ML estimates for known or invented materials.

[ML-r²SCAN with HSE06's shift] amorphous In68Sn24Co4Mg4 oxide (remark: a learned potential made the glass; this method failed a lab check): predicted Tauc optical gap = 2.13 eV
[ML-r²SCAN with HSE06's shift] amorphous Sn45In32Al23 oxide (remark: a learned potential made the glass; this method failed a lab check): predicted Tauc optical gap = 2.54 eV
[ML-r²SCAN with HSE06's shift] amorphous Bi77Co23 oxide (remark: a learned potential made the glass; this method failed a lab check): predicted Tauc optical gap = 3.08 eV
[ML-r²SCAN with HSE06's shift] amorphous Ta70Hf18Al12 oxide (remark: a learned potential made the glass; this method failed a lab check): predicted Tauc optical gap = 4.77 eV
[ML-r²SCAN with HSE06's shift] melt-quenched amorphous Y27Se54S19 (at.%) (remark: a learned potential made the glass; this method failed a lab check): predicted Tauc optical gap = 1.99 eV
[ML-r²SCAN with HSE06's shift] melt-quenched amorphous Si0.77Hf0.23O1.43N0.38 (remark: a learned potential made the glass; this method failed a lab check): predicted Tauc optical gap = 4.84 eV
[ML-r²SCAN with HSE06's shift] melt-quenched amorphous Ge12Se58S30 (at.%) (remark: a learned potential made the glass; this method failed a lab check): predicted Tauc optical gap = 1.82 eV
[ML-r²SCAN with HSE06's shift] melt-quenched amorphous (SnO2)0.771(In2O3)0.205(MgO)0.024 (remark: a learned potential made the glass; this method failed a lab check): predicted Tauc optical gap = 2.14 eV
[ML-r²SCAN with HSE06's shift] melt-quenched amorphous In22Te78 (at.%) (remark: a learned potential made the glass; this method failed a lab check): predicted Tauc optical gap = 0.74 eV
[ML-r²SCAN with HSE06's shift] melt-quenched amorphous (SiO2)0.734(Al2O3)0.171(Y2O3)0.095 (remark: a learned potential made the glass; this method failed a lab check): predicted Tauc optical gap = 6.56 eV
[ML-r²SCAN with HSE06's shift] melt-quenched amorphous As67Sb24Te9 (at.%) (remark: a learned potential made the glass; this method failed a lab check): predicted Tauc optical gap = 0.47 eV
[ML-r²SCAN with HSE06's shift] melt-quenched amorphous (In2O3)0.617(SnO2)0.261(Al2O3)0.122 (remark: a learned potential made the glass; this method failed a lab check): predicted Tauc optical gap = 2.28 eV